ML estimates for possibly hypothetical materials (not first-principles results).

ML-HSE06 with spin–orbit coupling run on interface of AlGaSb (Al fraction 0.5) with InAlSb (In fraction 0.1875), strained to GaSb (001) (remark: this method failed a lab check) finished: E_c(second layer) - E_c(first layer) = 0.04 eV
ML-HSE06 with spin–orbit coupling run on interface of In0.3125Ga0.6875As0.8125Sb0.1875 with Cd0.0625Mg0.9375S0.75Te0.25, strained to InP (001) (remark: this method failed a lab check) finished: E_c(second layer) - E_c(first layer) = 0.99 eV
ML-HSE06 with spin–orbit coupling run on interface of InAsP (P fraction 0.8125) with GaAsSb (Sb fraction 0.8125), strained to InP (001) (remark: this method failed a lab check) finished: E_c(second layer) - E_c(first layer) = 0.47 eV
ML-HSE06 with spin–orbit coupling run on interface of Sn with In0.25Ga0.75As0.25P0.25Sb0.5, strained to GaAs (110) (remark: this method failed a lab check) finished: E_c(second layer) - E_c(first layer) = 0.28 eV
ML-HSE06 with spin–orbit coupling run on In0.875Al0.125P/Al0.5Ga0.5As0.1875Sb0.8125 on InP(001) (remark: this method failed a lab check) finished: E_c(second layer) - E_c(first layer) = 0.51 eV
ML-HSE06 with spin–orbit coupling run on interface of AlGaAs (Al fraction 0.9375) with In0.3125Al0.6875As0.5P0.5, strained to Si0.5Ge0.5 (001) (remark: this method failed a lab check) finished: E_c(second layer) - E_c(first layer) = 0.00 eV
ML-HSE06 with spin–orbit coupling run on interface of Ge with Hg0.125Cd0.3125Mg0.5625S, strained to GaAs (001) (remark: this method failed a lab check) finished: E_c(second layer) - E_c(first layer) = -0.18 eV
ML-HSE06 with spin–orbit coupling run on In0.5625Ga0.4375As/In0.75Al0.25As0.125P0.875 on InP(001) (remark: this method failed a lab check) finished: E_c(second layer) - E_c(first layer) = 0.60 eV
ML-HSE06 with spin–orbit coupling run on interface of ZnMgS (Zn fraction 0.6875) with InP, strained to GaAs (001) (remark: this method failed a lab check) finished: E_c(second layer) - E_c(first layer) = -0.53 eV
ML-HSE06 with spin–orbit coupling run on interface of In0.1875Al0.8125As0.9375Sb0.0625 with InGaSb (In fraction 0.6875), strained to GaP (001) (remark: this method failed a lab check) finished: E_c(second layer) - E_c(first layer) = -0.28 eV
ML-HSE06 with spin–orbit coupling run on interface of In0.25Ga0.75As0.6875Sb0.3125 with GaAsSb (Sb fraction 0.3125), strained to In0.5Ga0.5As (001) (remark: this method failed a lab check) finished: E_c(second layer) - E_c(first layer) = 0.11 eV
ML-HSE06 with spin–orbit coupling run on interface of GaAsSb (Sb fraction 0.5) with InAlAs (In fraction 0.0625), strained to GaAs (001) (remark: this method failed a lab check) finished: E_c(second layer) - E_c(first layer) = -0.09 eV
ML-HSE06 with spin–orbit coupling run on In0.4375Al0.0625Ga0.5As0.5P0.5/GaAs0.75Sb0.25 on Si0.75Ge0.25(110) (remark: this method failed a lab check) finished: E_c(second layer) - E_c(first layer) = 0.02 eV
ML-HSE06 with spin–orbit coupling run on interface of InAlSb (In fraction 0.75) with AlSb, strained to In0.125Al0.875Sb (001) (remark: this method failed a lab check) finished: E_c(second layer) - E_c(first layer) = 0.39 eV
ML-HSE06 with spin–orbit coupling run on interface of In0.75Al0.1875Ga0.0625P with In0.4375Al0.125Ga0.4375As, strained to GaAs (110) (remark: this method failed a lab check) finished: E_c(second layer) - E_c(first layer) = -0.27 eV
ML-HSE06 with spin–orbit coupling run on interface of InGaAs (In fraction 0.4375) with In0.125Al0.875As0.9375Sb0.0625, strained to In0.8125Al0.1875P (001) (remark: this method failed a lab check) finished: E_c(second layer) - E_c(first layer) = 0.68 eV
ML-HSE06 with spin–orbit coupling run on In0.8125Ga0.1875As/Hg0.5Zn0.4375Cd0.0625S on ZnSe0.9375Te0.0625(110) (remark: this method failed a lab check) finished: E_c(second layer) - E_c(first layer) = -0.25 eV
ML-HSE06 with spin–orbit coupling run on interface of GaSb with InAlAs (In fraction 0.5), strained to InP0.875Sb0.125 (001) (remark: this method failed a lab check) finished: E_c(second layer) - E_c(first layer) = -0.39 eV
ML-HSE06 with spin–orbit coupling run on GaSb/InAs0.875P0.125 on InAs(001) (remark: this method failed a lab check) finished: E_c(second layer) - E_c(first layer) = -0.85 eV
ML-HSE06 with spin–orbit coupling run on Zn0.1875Cd0.8125Se/Hg0.125Mg0.875S0.625Te0.375 on InP(001) (remark: this method failed a lab check) finished: E_c(second layer) - E_c(first layer) = 0.81 eV
ML-HSE06 with spin–orbit coupling run on interface of Zn0.5Mg0.5S0.0625Se0.9375 with CdMgS (Cd fraction 0.3125), strained to InP (110) (remark: this method failed a lab check) finished: E_c(second layer) - E_c(first layer) = -0.09 eV
ML-HSE06 with spin–orbit coupling run on Si0.375Ge0.625/ZnS0.5Se0.125Te0.375 on Al0.125Ga0.875As(110) (remark: this method failed a lab check) finished: E_c(second layer) - E_c(first layer) = 0.27 eV
ML-HSE06 with spin–orbit coupling run on ZnO/Mg0.25Zn0.75O on AlN(0001) (remark: this method failed a lab check) finished: E_c(second layer) - E_c(first layer) = 0.35 eV
ML-HSE06 with spin–orbit coupling run on In0.3125Al0.6875P/In0.5625Ga0.4375P on AlAs0.9375P0.0625(001) (remark: this method failed a lab check) finished: E_c(second layer) - E_c(first layer) = 0.09 eV
ML-HSE06 with spin–orbit coupling run on interface of InAs with Al0.75Ga0.25As0.8125P0.1875, strained to GaSb (001) (remark: this method failed a lab check) finished: E_c(second layer) - E_c(first layer) = 0.72 eV
ML-HSE06 with spin–orbit coupling run on interface of GaAsSb (Sb fraction 0.9375) with AlP, strained to GaAs0.9375Sb0.0625 (001) (remark: this method failed a lab check) finished: E_c(second layer) - E_c(first layer) = -0.49 eV
ML-HSE06 with spin–orbit coupling run on InP/In0.125Al0.875P0.1875Sb0.8125 on InP(001) (remark: this method failed a lab check) finished: E_c(second layer) - E_c(first layer) = 0.57 eV
ML-HSE06 with spin–orbit coupling run on interface of In0.25Ga0.75As0.1875Sb0.8125 with InGaAs (In fraction 0.625), strained to InP (110) (remark: this method failed a lab check) finished: E_c(second layer) - E_c(first layer) = -0.60 eV
ML-HSE06 with spin–orbit coupling run on interface of InGaAs (In fraction 0.875) with In0.25Al0.75As0.75Sb0.25, strained to CdTe (001) (remark: this method failed a lab check) finished: E_c(second layer) - E_c(first layer) = 0.90 eV
ML-HSE06 with spin–orbit coupling run on interface of Zn0.75Mg0.25S0.5Se0.5 with InAlP (In fraction 0.625), strained to InP (001) (remark: this method failed a lab check) finished: E_c(second layer) - E_c(first layer) = 0.11 eV
ML-HSE06 with spin–orbit coupling run on interface of HgCdTe (Hg fraction 0.5) with ZnCdTe (Zn fraction 0.1875), strained to CdTe (110) (remark: this method failed a lab check) finished: E_c(second layer) - E_c(first layer) = 0.59 eV
ML-HSE06 with spin–orbit coupling run on interface of AlGaN (Al fraction 0.0625) with InGaN (In fraction 0.125), strained to GaAs (0001) (remark: this method failed a lab check) finished: E_c(second layer) - E_c(first layer) = -0.39 eV